Properties predicted by machine learning for real and hypothetical materials (not simulated directly):

With ML-HSE06 with spin–orbit coupling, we obtain for the junction between In0.25Ga0.75As0.25Sb0.75 and InAs1−xPx (x = 0.9375) (substrate: InP(001)) (remark: this method failed a lab check) a band offset CBM(InAs0.0625P0.9375) − CBM(In0.25Ga0.75As0.25Sb0.75) of -0.24 eV. With ML-HSE06 with spin–orbit coupling, we obtain for the junction between InxAl1−xP (x = 0.8125) and ZnxMg1−xSe (x = 0.4375) (substrate: In0.8125Al0.1875As(001)) (remark: this method failed a lab check) a band offset CBM(Zn0.4375Mg0.5625Se) − CBM(In0.8125Al0.1875P) of 0.34 eV.